According to ML-r2SCAN+rVV10 shifted to the HSE06 gap, Ba2AlTiTe5 (Cmc21, no. 36) has an optical constant n at 589 nm of 3.03.